These calculated values have been blurred a little, so none is exact

We ran approximate hybrid DFT (HSE06) on La substituting for Zr neighboring Ca substituting for Zr (La_Zr–Ca_Zr) in monoclinic zirconium dioxide [P21/c, No. 14] (remark: the host may rearrange around Ca_Zr–La_Zr(-1); the host may rearrange around Ca_Zr(0)) and found that its binding energy E_b (positive means attraction) for Ca_Zr⁰ + La_Zr⁻ → (Ca_Zr-La_Zr)⁻ is 0.54 eV.

When migration of the Na interstitial in rutile tin dioxide (+1 charge state) is calculated with approximate DFT (r2SCAN), the migration energy along [0 0 1] is 0.69 eV.

When migration of the Fe interstitial in 3C-silicon carbide (+2 charge state) is calculated with approximate hybrid DFT (HSE06) (remark: At the highest saddle the closed shell isn't the lowest electronic state; If the spin changes on the way, to 4 unpaired electrons, the barrier in r2SCAN could be as low as 2.76 eV; If the spin changes on the way, to 4 unpaired electrons, the barrier in HSE06 could be as low as 2.55 eV; If the spin changes on the way, to 2 unpaired electrons, the barrier in r2SCAN in the smaller cell could be as low as 2.86 eV), the migration barrier for 3D percolation is 3.47 eV.

We ran approximate hybrid DFT (HSE06) on Zr substituting for Al (Zr_Al) in wurtzite aluminum nitride [P63mc, No. 186] and found that its (+/0) defect level below the bottom of the conduction band is 0.89 eV.

When Cl migration by the interstitial mechanism in Sc2O3 [Ia-3] (bixbyite, charge -1) is calculated with approximate DFT (r2SCAN) (remark: In r2SCAN a form with the displaced host atom further from the guest, or the host further rearranged, lies up to 0.6 eV below the lowest compact form), the migration barrier for 3D percolation is 1.77 eV.

We ran approximate hybrid DFT (HSE06) on Si substituting for Hf neighboring Lu substituting for Hf (Si_Hf–Lu_Hf) in monoclinic hafnia [P21/c, No. 14] (remark: some electrons of Lu_Hf–Si_Hf(-2) may be the host's own; some electrons of Lu_Hf–Si_Hf(-3) may be the host's own) and found that its (2-/3-) defect level above the top of the valence band is 5.32 eV.

When Ge substituting for Ga neighboring C substituting for Ga (Ge_Ga–C_Ga) in hexagonal gallium nitride is calculated with approximate hybrid DFT (HSE06), the (2+/+) defect level above the top of the valence band is 2.5 eV.

When a Na interstitial neighboring a substitutional Pt atom (Na_i–Pt_Si) in c-silicon is calculated with approximate hybrid DFT (HSE06), the binding energy E_b (positive means attraction) for Pt_Si⁻ + Na_i⁺ → (Pt_Si-Na_i)⁰ is 0.55 eV.

When an Al vacancy defect neighboring C substituting for Al (Vac_Al–C_Al) in corundum (aluminum oxide) is calculated with approximate hybrid DFT (HSE06), the (-/2-) defect level above the top of the valence band is 2.21 eV.

We ran approximate hybrid DFT (HSE06) on Ga on In's site next to a vacancy of O in bixbyite In2O3 [Ia-3] and found that its binding energy E_b (positive means attraction) for Ga_In⁰ + Vac_O²⁺ → (Ga_In-Vac_O)²⁺ is 0.35 eV.

We ran approximate hybrid DFT (HSE06) on N substituting for Se neighboring Al substituting for Zn (N_Se–Al_Zn) in zinc-blende ZnSe [F-43m, No. 216] and found that its binding energy E_b (positive means attraction) for Al_Zn⁺ + N_Se⁻ → (Al_Zn-N_Se)⁰ is 0.89 eV.

We ran approximate hybrid DFT (HSE06) on S substituting for O (S_O) in quartz (silica) [P3221, No. 154] (remark: at or just beyond a band edge in HSE06) and found that its (0/-) defect level above the top of the valence band is 8.06 eV.

We ran approximate hybrid DFT (HSE06) on a W vacancy defect neighboring O substituting for Se (Vac_W–O_Se) in 2H-tungsten diselenide and found that its binding energy E_b (positive means attraction) for O_Se⁰ + Vac_W²⁻ → (O_Se-Vac_W)²⁻ is 0.35 eV.

When Be substituting for Al neighboring Be substituting for Al (Be_Al–Be_Al) in zinc-blende aluminum arsenide is calculated with approximate hybrid DFT (HSE06), the (0/-) defect level above the top of the valence band is 0.36 eV.

When a F interstitial neighboring B substituting for Ge (F_i–B_Ge) in zinc-blende Si0.5Ge0.5 (chemically ordered alloy) is calculated with approximate hybrid DFT (HSE06) (remark: B_Ge–F_i(0) can rearrange into a lower defect; B_Ge–F_i can rearrange into a lower defect), the (0/2-) defect level above the top of the valence band is 0.77 eV.

When migration of the Fe interstitial in β-silicon nitride (+1 charge state, unpaired electrons: 3) is calculated with approximate DFT (r2SCAN), the migration energy along [0 0 1] is 0.64 eV.

We ran approximate hybrid DFT (HSE06) on Si substituting for Ge neighboring F substituting for O (Si_Ge–F_O) in α-quartz germania [P3121, No. 152] (remark: F_O–Si_Ge(-1) has rearranged away from the named sites) and found that its binding energy E_b (positive means attraction) for F_O⁻ + Si_Ge⁰ → (F_O-Si_Ge)⁻ is -0.39 eV.

We ran approximate DFT (r2SCAN) on diffusion of the C_Ge-Vac_Ge complex in diamond-cubic germanium (neutral) (remark: The final single points moved r2SCAN's barrier by -0.16 eV, so it depends on the k-points, or on which electronic state a run finds; At the lowest form or the saddle a carrier is only weakly bound, and spreads over much of the supercell) and found that its migration barrier for 3D percolation is 1.94 eV.

When an As vacancy defect neighboring Be substituting for B (Vac_As–Be_B) in cubic boron arsenide is calculated with approximate hybrid DFT (HSE06) (remark: Be_B–v_As can rearrange into a lower defect; v_As(0) can rearrange into a lower defect), the binding energy E_b (positive means attraction) for Fermi level in the middle of the gap is 1.21 eV.

We ran approximate hybrid DFT (HSE06) on a Zn self-interstitial neighboring Mg substituting for Zn (Zn_i–Mg_Zn) in wurtzite zinc oxide (remark: Mg_Zn–Zn_i(+2) has rearranged away from the named sites) and found that its binding energy E_b (positive means attraction) for Mg_Zn⁰ + Zn_i²⁺ → (Mg_Zn-Zn_i)²⁺ is 0.22 eV.

When Ti substituting for Hf neighboring F substituting for O (Ti_Hf–F_O) in ordered Hf0.5Zr0.5O2 [Pc, No. 7] (chemically ordered alloy) is calculated with approximate hybrid DFT (HSE06), the (0/-) defect level above the top of the valence band is 5.13 eV.

When a H interstitial neighboring Zr substituting for Y (H_i–Zr_Y) in C-type yttria is calculated with approximate hybrid DFT (HSE06), the binding energy E_b (positive means attraction) for Zr_Y⁺ + H_i⁻ → (Zr_Y-H_i)⁰ is -0.11 eV.

We ran approximate hybrid DFT (HSE06) on interstitial H next to interstitial O in InGaZnO4 [P2/m] (an ordered alloy) and found that its binding energy E_b (positive means attraction) for neutral defects is 1.36 eV.

We ran approximate hybrid DFT (HSE06) on Zr migration by the vacancy mechanism in La2O3 [P-3m1] (hexagonal, on La's site, paired with a vacancy of La, charge -2) and found that its migration barrier within the (0 0 1) plane is 1.02 eV.

When Ag migration by the interstitial mechanism in Cu2O [Pn-3m] (cuprite, charge +1) is calculated with approximate DFT (r2SCAN) (remark: The lowest form's or the saddle's largest moves, in the smaller cell and then in HSE06, add up to over 0.8 Å, so HSE06's value is less sure), the migration barrier for 3D percolation is 0.41 eV.

When migration of the Be interstitial in zinc-blende gallium arsenide (+2 charge state) is calculated with approximate DFT (r2SCAN), the migration barrier for 3D percolation is 0.21 eV.

When diffusion of the F_O-Vac_O complex in rock-salt magnesium oxide (+1 charge state) is calculated with approximate DFT (r2SCAN) (remark: At the highest saddle the closed shell isn't the lowest electronic state), the migration barrier for 3D percolation is 4.17 eV.

When Cu migration by the interstitial mechanism in SrTiO3 [I4/mcm] (tetragonal, charge +1) is calculated with approximate hybrid DFT (HSE06), the migration barrier for 3D percolation is 0.63 eV.

When a Li interstitial neighboring Li substituting for Ga (Li_i–Li_Ga) in β-gallium(III) oxide is calculated with approximate hybrid DFT (HSE06) (remark: the host may rearrange around Li_Ga–Li_i(+2)), the binding energy E_b (positive means attraction) for Fermi level at the host's own trapped hole's level is 0.62 eV.

When Cd on In's site next to a vacancy of In in zinc-blende InP [F-43m] is calculated with approximate hybrid DFT (HSE06) (remark: Cd_In–v_In(0) can rearrange into a lower defect; the host may rearrange around Cd_In–v_In(0); Cd_In–v_In can rearrange into a lower defect; v_In(0) can rearrange into a lower defect; the host may rearrange around v_In(0); v_In can rearrange into a lower defect), the binding energy E_b (positive means attraction) for Cd_In⁻ + Vac_In⁰ + h⁺ → (Cd_In-Vac_In)⁰ is 1.87 eV.

When P on C's site next to P on C's site in C [Fd-3m] is calculated with approximate hybrid DFT (HSE06) (remark: P_C–P_C(-2) has rearranged away from the named sites; the host may rearrange around P_C–P_C(-2)), the binding energy E_b (positive means attraction) for Fermi level at the conduction band minimum is 3.34 eV.

When migration of the He interstitial in zinc-blende gallium antimonide (neutral) is calculated with approximate DFT (r2SCAN), the migration barrier for 3D percolation is 0.74 eV.